Values estimated by a neural network for materials that may not exist.

ML-r2SCAN run on Sn4NbTi2 (I4/mmm) finished: smallest principal value of unscreened ħω_p = 2.52 eV
ML-r2SCAN run on Ti2HfBaO7 (C2) finished: largest electromechanical coupling k_t² = 3.43 %